Learned estimates of DFT results:

ML-r2SCAN+rVV10 with HSE06 band edges run on AgCuCdGeSe4 [I-4, #82], Ho-for-Ag substitution, in the growth environment that most promotes this defect (remark: further charges may be stable) finished: midgap formation energy = 2.01 eV
ML-DD-RSH-CAM run on trigonal BeMg2As2 [P-3m1, #164], point defect Mg_i (remark: further charges may be stable) finished: trap level Et − Ev (0/+) = 1.25 eV
ML-r2SCAN with HSE06 band edges run on LaPd5/silicon(111) metal-semiconductor junction, with S segregation (remark: this method failed a lab check) finished: Schottky barrier to the conduction band = 0.56 eV
an ML model of a dielectric-dependent hybrid with spin–orbit coupling run on junction between strontium stannate and Pb0.5Ba0.5SnO3 on KNb0.75Sb0.25O3(001) (remark: this method failed a lab check) finished: electron barrier from SrSnO3 into Ba0.5Pb0.5SnO3 = -0.52 eV
ML-r2SCAN run on orthorhombic CaAg4Mg2 [Cmmm, #65] finished: bulk modulus K = 58 GPa
ML-r2SCAN on a learned potential's paths run on orthorhombic Mn5Hf3 [Cmmm, #65], Mn hopping between interstitial positions, path: the easiest finished: diffusion barrier = 0.50 eV
ML-r2SCAN run on tetragonal BaZn2Al2N4 [P4/m, #83], point defect v_N[0], N-rich finished: energy of formation = 3.66 eV
ML-r2SCAN run on orthorhombic CuNa5(O2)3 [Amm2, #38] finished: bulk modulus K = 59 GPa
ML-r2SCAN with HSE06 band edges run on orthorhombic Sr2GeS4 [Ama2, #40], point defect v_Sr, at the chemical potential limit most favorable to the defect (remark: further charges may be stable) finished: midgap formation energy = 0.70 eV
ML-r2SCAN run on melt-quenched amorphous Si0.51Mg0.43Ti0.06OxNy (N/(N+O) = 0.25) (remark: a learned potential made the glass) finished: ΔE_form = -2.44 eV per atom
ML-r2SCAN with HSE06 band edges run on rhombohedral InYF6 [R-3, #148], point defect v_F (remark: further charges may be stable) finished: trap level Et − Ev (0/+) = 5.91 eV
ML-r2SCAN run on Be3Hf on an amorphous hafnium silicate substrate (remark: a learned potential made the glass; this method failed a lab check) finished: EWF = 3.93 eV
an ML model of the study of a defect (r2SCAN, against HSE06's band edges) run on cubic In4GeS4 [Pa-3, #205], point defect C_i (remark: further charges may be stable) finished: ΔHf of the defect at EF = E_VBM + Eg/2 in its most favorable growth limit = 3.87 eV
ML-r2SCAN+rVV10 run on monoclinic KGeAsTe3(110) surface [P21/m, #11] finished: ionisation energy = 4.37 eV
ML-r2SCAN+U run on triclinic LiMnAs2O7 [P1, #1], interchange of one Mn atom and one As atom, charge: 0 finished: total energy change on exchanging the positions of two nearby atoms = 1.56 eV
ML-r2SCAN+rVV10 with HSE06 band edges run on Co(0001) on Ta2O5(110) (B-type pentoxide structure) finished: Schottky barrier to the conduction band = 1.75 eV
an ML model of the study of adsorption in HSE06+D4 (starting from r2SCAN+rVV10's structures) run on orthorhombic BaCu6Ge2S8(100) surface [Pbcm, #57] finished: energy of adsorption of CO from the D4-corrected HSE06 hybrid functional = -0.74 eV
an ML model of the study of adsorption in HSE06 (starting from r2SCAN's structures) run on monoclinic Mg5Zn4Cu6Pd2(001) surface [P21/c, #14] finished: H adsorption energy (HSE06) = -0.15 eV
ML-r2SCAN+rVV10 with HSE06 band edges run on I41/amd TaBO4(100) on Fm-3m Be2C(111) finished: hole barrier from TaBO4 into Be2C = -4.33 eV
ML-r2SCAN+rVV10 run on orthorhombic Ca3AlN3(130) surface [Imma, #74] finished: surface energy σ = 1.21 J/m^2
ML-r2SCAN+rVV10 with HSE06 band edges run on Sr3GeO(010) with a lanthanum nitride (100) overlayer finished: hole barrier from LaN into Sr3GeO = -1.11 eV
ML-r2SCAN run on monoclinic Fr2PaTa2Nb3O16 [C2/m, #12] finished: me* = 1.03 m₀
ML-r2SCAN with HSE06 band edges run on rhombohedral NaTaO3 [R3c, #161], point defect v_Na (remark: further charges may be stable) finished: trap level Et − Ev (-/0) = 0.84 eV
ML-HSE06 with spin-orbit coupling where it matters, over all directions run on Sr4AlP2NO5 [I4/mmm] finished: me* = 0.54 m₀